Li2MgSe2 (space group P42/nmc); ML-r2SCAN meta-GGA; electronic contribution to the dielectric constant from r2SCAN: 4.07
C$_{14}$H$_{14}$Cl$_{2}$N$_{2}$O$_{4}$Pt (space group C2/c, #15); ML-r2SCAN meta-GGA; electronic contribution to the dielectric constant from r2SCAN: 3.16
Ag$_{2}$MgSiSe$_{4}$ (space group I$\bar{4}$, #82); ML-r2SCAN meta-GGA; electronic contribution to the dielectric constant from r2SCAN: 6.17
FeVF4 (space group Cmmm); ML-r²SCAN+U and HSE06; high-frequency relative permittivity: 2.43
NaLuS2 (space group R-3m); ML-HSE06 hybrid DFT; high-frequency relative permittivity: 4.65
CuCrAs$_{2}$S$_{6}$ (space group P2$_{1}$/c, #14); ML-r²SCAN+rVV10 and PBEsol; high-frequency relative permittivity: 11.3
CsAcS$_{2}$ (space group P6$_{3}$/mmc, #194); ML-r²SCAN and r²SCAN+rVV10; high-frequency relative permittivity: 4.22
Sr$_{6}$Cr$_{2}$Al$_{4}$O$_{15}$ (space group Cc, #9); ML-r2SCAN meta-GGA; high-frequency relative permittivity: 3.53
corrosive sublimate (space group P4$_{2}$/nmc, #137); ML-HSE06 hybrid DFT; high-frequency relative permittivity: 3.66
CeAl$_{2}$O$_{4}$Cl (space group P$\bar{1}$, #2); ML-r²SCAN+U and HSE06; high-frequency relative permittivity: 3.31
Ce$_{4}$Sc$_{4}$V$_{2}$In$_{2}$O$_{21}$ (space group P1, #1); ML-r²SCAN+U and HSE06; high-frequency relative permittivity: 4.91
indium orthoarsenate (space group P3$_{1}$21, #152); ML-r²SCANh; high-frequency relative permittivity: 2.91
Na$_{2}$RbAlH$_{6}$ (space group Amm2, #38); ML-HSE06 hybrid DFT; high-frequency relative permittivity: 2.97
Ag$_{2}$Hg$_{4}$Cd$_{2}$Al$_{2}$TeS$_{9}$ (space group C2, #5); ML-r2SCAN meta-GGA; electronic contribution to the dielectric constant from r2SCAN: 7.13
Ca$_{3}$Ir(CP)$_{3}$ (space group C2/c, #15); ML-r2SCAN meta-GGA; high-frequency relative permittivity: 9.3
Zn$_{2}$MoO$_{5}$ (space group C2/m, #12); ML-r2SCAN meta-GGA; electronic contribution to the dielectric constant from r2SCAN: 3.69
NiVO$_{2}$ (space group R$\bar{3}$m, #166); ML-PBEsol+U; high-frequency relative permittivity: 8.9
K$_{3}$LaHf$_{5}$F$_{26}$ (space group Pc, #7); ML-HSE06 hybrid DFT; high-frequency relative permittivity: 2.20
Cs2P2S6 (space group Immm); ML-HSE06 hybrid DFT; high-frequency relative permittivity: 3.55
zinc dihydride (space group P4$_{2}$/mnm, #136); ML-r2SCAN meta-GGA; high-frequency relative permittivity: 5.07
Ca$_{3}$RuO$_{5}$ (space group P2$_{1}$2$_{1}$2$_{1}$, #19); ML-r2SCAN meta-GGA; high-frequency relative permittivity: 5.31
orthorhombic aluminium molybdate; ML-r²SCAN+U; high-frequency relative permittivity: 3.04
CdAu2F12 (space group C2/c); ML-HSE06 hybrid DFT; high-frequency relative permittivity: 2.63
calcium gallium sulfide (space group Fddd, #70); ML-r2SCAN meta-GGA; electronic contribution to the dielectric constant from r2SCAN: 5.15
CrIrO3 (space group P21/c); ML-HSE06 hybrid DFT; high-frequency relative permittivity: 8.4
Ba$_{4}$NdBeH$_{13}$ (space group Pna2$_{1}$, #33); ML-r2SCAN meta-GGA; electronic contribution to the dielectric constant from r2SCAN: 4.19
AlHfO$_{2}$(BO$_{3}$) (space group Cc, #9); ML-r2SCAN meta-GGA; high-frequency relative permittivity: 3.37
Na3SrO4 (space group Pm-3m); ML-HSE06 hybrid DFT; high-frequency relative permittivity: 2.90
Mn$_{3}$Be$_{2}$O$_{5}$ (space group P2$_{1}$/c, #14); ML-r2SCAN meta-GGA; electronic contribution to the dielectric constant from r2SCAN: 3.95
Y$_{2}$ScS$_{3}$O$_{2}$ (space group P2$_{1}$/c, #14); ML-HSE06 hybrid DFT; high-frequency relative permittivity: 5.82
GaVSbO$_{6}$ (space group P4$_{2}$nm, #102); ML-r²SCAN and HSE06; high-frequency relative permittivity: 4.90
La2CuSnO6 (space group C2/m); ML-HSE06 hybrid DFT; high-frequency relative permittivity: 4.34